Machine-learning estimates, not calculations

ML-r2SCAN+rVV10 gives ZrO2 (111) [Fm-3m] on La2O2S (0001) [P-3m1] a work of separation W_sep of 0.98 J/m².

ML-r2SCAN+rVV10 predicts that MgO (100) [Fm-3m] on CsCuO (110) [Cmcm] has a work of separation W_sep of 0.21 J/m².

ML-r2SCAN+rVV10 gives NbO (100) [Pm-3m] on ThRh3 (111) [Pm-3m] a work of separation W_sep of 3.91 J/m².

ML-r2SCAN+rVV10 predicts that Al (111) [Fm-3m] on CaSnO3 (0001) [R-3] (remark: this method failed a lab check: work of separation) has a work of separation W_sep of 0.64 J/m².

ML-r2SCAN+rVV10 predicts that Pmc21 AlInN2(010) [wurtzite (10-10)] on Fm-3m BaO(100) has a work of separation W_sep of 1.11 J/m².

ML-r2SCAN+rVV10 predicts that Ni (001) on TaB (101) (remark: this method has passed no lab check, and failed one on pairs that react) has a work of separation W_sep of 4.69 J/m².

ML-r2SCAN+rVV10 gives CaI2 (0001) [P-3m1] on K2S (111) [Fm-3m] a work of separation W_sep of 0.14 J/m².

ML-r2SCAN+rVV10 gives Fd-3m LaNi2(110) on I4/mmm TiH2(112) a work of separation W_sep of 2.2 J/m².

ML-r2SCAN+rVV10 gives HfN (100) [Fm-3m] on Si2N2O (110) [Cmc21] (remark: this method failed a lab check: work of separation) a work of separation W_sep of 2 J/m².

ML-r2SCAN+rVV10 gives Co2MnSi (111) [Fm-3m] on InTe (111) [Fm-3m] a work of separation W_sep of 2.34 J/m².

ML-r2SCAN+rVV10 gives NbRu (101) [P4/mmm] on TaB (001) [Cmcm] a work of separation W_sep of 4.97 J/m².

ML-r2SCAN+rVV10 predicts that YPO4 (100) [I41/amd] on NiF2 (110) [P42/mnm] has a work of separation W_sep of 0.74 J/m².

ML-r2SCAN+rVV10 predicts that B (01-12) [R-3m] on Bi2MgO6 (100) [P42/mnm] has a work of separation W_sep of 5.06 J/m².

ML-r2SCAN+rVV10 predicts that Zr5Si3 (0001) [P63/mcm] on CdS (111)A [F-43m] (remark: this method failed a lab check: work of separation) has a work of separation W_sep of 2.51 J/m².

ML-r2SCAN+rVV10 predicts that Pt3Sn (111) on YSi (010) (remark: this method has passed no lab check, and failed one on pairs that react) has a work of separation W_sep of 2.93 J/m².

ML-r2SCAN+rVV10 gives ScAl3 (110) [Pm-3m] on Sb2Se3 (101) [Pnma] (remark: this method failed a lab check: work of separation) a work of separation W_sep of 1.67 J/m².

ML-r2SCAN+rVV10 predicts that Sr (111) on AlF3 (01−12) (remark: this method failed a lab check: a work of adhesion's change between two substrates) has a work of separation W_sep of 0.9 J/m².

ML-r2SCAN+rVV10 predicts that SrMg (110) [Pm-3m] on MgO (100) [Fm-3m] (remark: this method failed a lab check: work of separation) has a work of separation W_sep of 0.44 J/m².

ML-r2SCAN+rVV10 gives Pt3Ge (112) [I4/mcm] on NiS (02-21) [R3m] a work of separation W_sep of 2 J/m².

ML-r2SCAN+rVV10 gives I4/mmm KAgO(110) on P2/c GdTaO4(001) a work of separation W_sep of 0.77 J/m².

ML-r2SCAN+rVV10 predicts that Fd-3m YIr2(111) on Fm-3m K2O(111) (remark: this method failed a lab check: work of separation) has a work of separation W_sep of 1.58 J/m².

ML-r2SCAN+rVV10 gives Sc (0001) on SrVO3 (110) (remark: this method has passed no lab check, and failed one on pairs that react) a work of separation W_sep of 3.38 J/m².

ML-r2SCAN+rVV10 predicts that Au (100) [Fm-3m] on Ni3Se2 (10-11) [R32] has a work of separation W_sep of 1.54 J/m².

ML-r2SCAN+rVV10 gives Zr5Te4 (110) [I4/m] on PbTiO3 (110) [Pm-3m] (remark: this method failed a lab check: work of separation) a work of separation W_sep of 1.07 J/m².